Surrogate-model predictions

| formula | symmetry | system | theory | result |
|---|---|---|---|---|
| wurtzite ZnO | P63mc | F on O's site next to Si on Zn's site | ML-estimated hybrid DFT (HSE06) | binding energy Eb for EF at the VBM (energy cost of separating the pair) -1.35 eV |
| C | Fd-3m | Cd on C's site next to interstitial C | surrogate hybrid DFT (HSE06) | binding energy Eb for EF at midgap (energy cost of separating the pair) 3.79 eV |
| low quartz (SiO2) | - | pair made of cadmium on the silicon site and a hydrogen interstitial defect | surrogate hybrid DFT (HSE06) | binding energy Eb for Cd(Si)′′ + H(i)^{•} ⇌ (Cd(Si)-H(i))′ (energy cost of separating the pair) 3.45 eV |
| Si | - | pair made of a substitutional lutetium dopant and a cobalt interstitial defect | ML-estimated hybrid DFT (HSE06) | binding energy Eb for Lu(Si)^{•} + Co(i)^{•} ⇌ (Lu(Si)-Co(i))^{••} (energy cost of separating the pair) 0.36 eV |
| 2H-MoS2 | P63/mmc, #194 | pair made of gallium on the molybdenum site and a missing molybdenum atom | surrogate hybrid DFT (HSE06) | binding energy Eb for Ga(Mo)′′ + V(Mo)′ ⇌ (Ga(Mo)-V(Mo))′′′ (energy cost of separating the pair) 0.47 eV |
| zircon-type HfSiO4 | - | pair made of sodium on the hafnium site and selenium on the oxygen site | estimated hybrid DFT (HSE06) | binding energy Eb for EF at the VBM (energy cost of separating the pair) 3.42 eV |
| monoclinic HfO2 | P21/c, #14 | pair made of fluorine on the oxygen site and lanthanum on the hafnium site | ML-hybrid DFT (HSE06) | binding energy Eb for F(O)^{•} + La(Hf)′ ⇌ (F(O)-La(Hf))^{×} (energy cost of separating the pair) 0.56 eV |
| β-Ga2O3 | - | pair made of silicon on the oxygen site and zinc on the gallium site | ML-predicted hybrid DFT (HSE06) | binding energy Eb for Si(O)^{••} + Zn(Ga)′ ⇌ (Si(O)-Zn(Ga))^{•} (energy cost of separating the pair) 1.29 eV |
| wurtzite GaN | P63mc | Cd on Ga's site next to Cl on N's site | estimated hybrid DFT (HSE06) | binding energy Eb for neutral defects (energy cost of separating the pair) 3.79 eV |
| GaAs | - | pair made of chlorine on the arsenic site and a chromium interstitial defect | estimated hybrid DFT (HSE06) | binding energy Eb for Cl(As)^{×} + Cr(i)^{×} ⇌ (Cl(As)-Cr(i))^{×} (energy cost of separating the pair) 0.83 eV |
| h-BN | P63/mmc, #194 | pair made of bromine on the nitrogen site and sulfur on the nitrogen site | surrogate hybrid DFT (HSE06) | binding energy Eb for EF at the CBM (energy cost of separating the pair) 0.52 eV |
| cubic BAs | F-43m | Al on B's site next to Ga on B's site | ML-hybrid DFT (HSE06) | binding energy Eb for EF at the CBM (energy cost of separating the pair) -0.12 eV |
| cubic In2O3 | - | pair made of rhenium on the indium site and zirconium on the indium site | ML-estimated hybrid DFT (HSE06) | binding energy Eb for Fermi level at the host's own trapped hole's level (energy cost of separating the pair) -1.27 eV |
| alpha-quartz GeO2 | P3121, #152 | pair made of phosphorus on the germanium site and a chromium interstitial defect | ML-hybrid DFT (HSE06) | binding energy Eb for P(Ge)^{•} + Cr(i)^{••} ⇌ (P(Ge)-Cr(i))^{•••} (energy cost of separating the pair) -1.23 eV |
| ceria (CeO2) | - | pair made of aluminum on the cerium site and carbon on the oxygen site | ML-estimated hybrid DFT (HSE06) | binding energy Eb for Al(Ce)′ + C(O)′′ ⇌ (Al(Ce)-C(O))′′′ (energy cost of separating the pair) 0.43 eV |
| monoclinic ZrO2 | P21/c | Si on Zr's site next to W on Zr's site | ML-predicted hybrid DFT (HSE06) | binding energy Eb for Si(Zr)^{×} + W(Zr)^{•} ⇌ (Si(Zr)-W(Zr))^{•} (energy cost of separating the pair) 0.35 eV |
| ZnGaInO4 | P2/m, #10 | pair made of boron on the zinc site and calcium on the zinc site, ordered alloy phase | ML-estimated hybrid DFT (HSE06) | binding energy Eb for B(Zn)^{•} + Ca(Zn)^{•} ⇌ (B(Zn)-Ca(Zn))^{••} (energy cost of separating the pair) 0.24 eV |
| cubic Y2O3 | Ia-3, #206 | pair made of carbon on the oxygen site and the oxygen self-interstitial | ML-predicted hybrid DFT (HSE06) | binding energy Eb for EF at midgap (energy cost of separating the pair) 4.65 eV |
| θ-Al2O3 | C2/m, #12 | pair made of magnesium on the aluminum site and tungsten on the aluminum site | surrogate hybrid DFT (HSE06) | binding energy Eb for Mg(Al)′ + W(Al)^{×} ⇌ (Mg(Al)-W(Al))′ (energy cost of separating the pair) 0.07 eV |
| 4H-SiC | - | pair made of chlorine on the carbon site and an iron interstitial defect | ML-hybrid DFT (HSE06) | binding energy Eb for Cl(C)^{•} + Fe(i)^{×} ⇌ (Cl(C)-Fe(i))^{•} (energy cost of separating the pair) 0.87 eV |
| HfZrO4 | Pc | Ag on Zr's site next to Zn on Zr's site, an ordered alloy | surrogate hybrid DFT (HSE06) | binding energy Eb for Ag(Zr)′′′ + Zn(Zr)′′ ⇌ (Ag(Zr)-Zn(Zr))′′′′′ (energy cost of separating the pair) -0.57 eV |
| InP | - | pair made of lithium on the indium site and magnesium on the indium site | ML-hybrid DFT (HSE06) | binding energy Eb for Li(In)^{×} + Mg(In)′ + h⁺ ⇌ (Li(In)-Mg(In))^{×} (energy cost of separating the pair) 0.36 eV |
| MgO | - | pair made of barium on the magnesium site and a nickel interstitial defect | surrogate hybrid DFT (HSE06) | binding energy Eb for Ba(Mg)^{•} + Ni(i)^{••} ⇌ (Ba(Mg)-Ni(i))^{•••} (energy cost of separating the pair) -0.02 eV |
| AlN | - | pair made of calcium on the aluminum site and tellurium on the nitrogen site | ML-estimated hybrid DFT (HSE06) | binding energy Eb for Ca(Al)^{•} + Te(N)^{••} ⇌ (Ca(Al)-Te(N))^{•••} (energy cost of separating the pair) 2.06 eV |
| AlAs | - | pair made of a missing arsenic atom and a lithium interstitial defect | ML-hybrid DFT (HSE06) | binding energy Eb for V(As)^{•} + Li(i)^{•} ⇌ (V(As)-Li(i))^{••} (energy cost of separating the pair) 0.19 eV |
| A-type La2O3 | - | pair made of beryllium on the lanthanum site and carbon on the oxygen site | ML-estimated hybrid DFT (HSE06) | binding energy Eb for Be(La)′ + C(O)^{••} ⇌ (Be(La)-C(O))^{•} (energy cost of separating the pair) 2.33 eV |
| tetragonal SrTiO3 | I4/mcm | Na on Sr's site next to Zr on Sr's site | surrogate hybrid DFT (HSE06) | binding energy Eb for Na(Sr)′ + Zr(Sr)^{••} ⇌ (Na(Sr)-Zr(Sr))^{•} (energy cost of separating the pair) 0.02 eV |
| beta-Si3N4 | P63/m | Mg on Si's site next to Zr on Si's site | ML-hybrid DFT (HSE06) | binding energy Eb for Mg(Si)^{×} + Zr(Si)^{×} ⇌ (Mg(Si)-Zr(Si))^{×} (energy cost of separating the pair) 0.55 eV |
| CdTe | - | pair made of arsenic on the cadmium site and germanium on the cadmium site | ML-predicted hybrid DFT (HSE06) | binding energy Eb for neutral defects (energy cost of separating the pair) 0.26 eV |
| cassiterite (SnO2) | - | pair made of beryllium on the tin site and yttrium on the tin site | ML-predicted hybrid DFT (HSE06) | binding energy Eb for Be(Sn)′ + Y(Sn)′ ⇌ (Be(Sn)-Y(Sn))′′ (energy cost of separating the pair) 0.39 eV |